Estimates for ideal, clean interfaces

According to estimated r²SCAN+rVV10, Cu3Al(100) with a Ni3P(101) overlayer has a work of interfacial separation of 3.3 J m-2.
According to estimated r²SCAN+rVV10, P42/nmc ZrO2(001) on I-4 Cu2ZnSnS4(100) has a work of interfacial separation of 0.5 J m-2.
At the estimated r²SCAN+rVV10 level, Xe(100) with a SrCuAs(10-12) overlayer shows a work of interfacial separation of 0.2 J m-2.
At the estimated r²SCAN+rVV10 level, RbLuSe2(11-20) with a Pm(0001) overlayer (remark: this method failed a lab check: work of separation) shows a work of interfacial separation of 1.2 J m-2.
According to estimated r²SCAN+rVV10, NbIr3(110) with an Ag(100) overlayer has a work of interfacial separation of 3.4 J m-2.
At the estimated r²SCAN+rVV10 level, the LiTaO3(11−20)/Os(0001) interface (remark: this method failed a lab check: a work of adhesion's change between two substrates) shows a work of separation (WoS) of 1.6 J m-2.
At the estimated r²SCAN+rVV10 level, Ni3B(011) with a Cr3C(011) overlayer shows a work of interfacial separation of 6.3 J m-2.
At the estimated r²SCAN+rVV10 level, P63/mcm Ti5Si3(10-10) on Fd-3m Bi2Ir2O7(110) shows a work of interfacial separation of 5.6 J m-2.
According to estimated r²SCAN+rVV10, Cmcm TaB(001) on I41/amd Sn(100) has a work of interfacial separation of 2.8 J m-2.
At the estimated r²SCAN+rVV10 level, GdSb(100) with a CuAl2(211) overlayer shows a work of interfacial separation of 1.6 J m-2.
At the estimated r²SCAN+rVV10 level, the Al-terminated AlB2(0001)/Cr(110) interface (remark: this method has passed no lab check, and failed one on pairs that react) shows a work of separation (WoS) of 4.2 J m-2.
According to estimated r²SCAN+rVV10, Er2O2Se(0001) with a SrMg(111) overlayer (remark: this method failed a lab check: work of separation) has a work of interfacial separation of 1.3 J m-2.
At the estimated r²SCAN+rVV10 level, BaWO4(112) with a TaGe2(10-11) overlayer (remark: this method failed a lab check: work of separation) shows a work of interfacial separation of 1 J m-2.
At the estimated r²SCAN+rVV10 level, SnF3(110) with a CuGaSe2(101) overlayer shows a work of interfacial separation of 0.5 J m-2.
According to estimated r²SCAN+rVV10, Zr3O(0001) with a tetragonal YSi2(103) overlayer has a work of interfacial separation of 3.2 J m-2.
According to estimated r²SCAN+rVV10, LiCl(100) with a FePt(101) overlayer (remark: this method failed a lab check: work of separation) has a work of interfacial separation of 0.4 J m-2.
At the estimated r²SCAN+rVV10 level, P21212 Pd7Se4(100) on I41/a CaZnF4(001) (remark: this method failed a lab check: work of separation) shows a work of interfacial separation of 0.5 J m-2.
According to estimated r²SCAN+rVV10, I-42d SiO2(110) on P63mc CdS(11-20) has a work of interfacial separation of 0.9 J m-2.
According to estimated r²SCAN+rVV10, Ba3TiS5(001) with a Ba2Nb5O9(001) overlayer (remark: this method failed a lab check: work of separation) has a work of interfacial separation of 0.9 J m-2.
At the estimated r²SCAN+rVV10 level, Fm-3m Ca(100) on P-3m1 Sc2C(0001) shows a work of interfacial separation of 1.4 J m-2.
At the estimated r²SCAN+rVV10 level, ScAl3C3(0001) with a V3Si(111) overlayer (remark: this method failed a lab check: work of separation) shows a work of interfacial separation of 3.1 J m-2.
According to estimated r²SCAN+rVV10, GdGaO3(001) with a Pd3B(001) overlayer (remark: this method failed a lab check: work of separation) has a work of interfacial separation of 2.2 J m-2.
At the estimated r²SCAN+rVV10 level, Fm-3m NbN(100) on P4/nmm PbClF(001) (remark: this method failed a lab check: work of separation) shows a work of interfacial separation of 0.6 J m-2.
At the estimated r²SCAN+rVV10 level, LiB3O5(210) with a CoSn(10-10) overlayer (remark: this method failed a lab check: work of separation) shows a work of interfacial separation of 1 J m-2.
According to estimated r²SCAN+rVV10, P63/mmc Mo2GaC(10-12) on P63/mmc Zr(10-10) has a work of interfacial separation of 4.5 J m-2.
According to estimated r²SCAN+rVV10, Fd-3m Si(110) on R-3m Sb2Te3(0001) has a work of interfacial separation of 0.7 J m-2.
At the estimated r²SCAN+rVV10 level, cubic C(100) with a MgIn2S4(100) overlayer shows a work of interfacial separation of 3.1 J m-2.
At the estimated r²SCAN+rVV10 level, Si(100) with a NdMg2(100) overlayer (remark: this method failed a lab check: work of separation) shows a work of interfacial separation of 2.7 J m-2.
According to estimated r²SCAN+rVV10, I-42m Cu2ZnGeS4(001) on R-3c NaNO3(10-11) has a work of interfacial separation of 0.3 J m-2.
At the estimated r²SCAN+rVV10 level, ZrTe(10-10) with a ScB12(100) overlayer shows a work of interfacial separation of 0.7 J m-2.
According to estimated r²SCAN+rVV10, Cu3Al(001) with a V2AlC(0001) overlayer has a work of interfacial separation of 4.3 J m-2.
At the estimated r²SCAN+rVV10 level, AuSn4(010) with a TiSb2(110) overlayer shows a work of interfacial separation of 1 J m-2.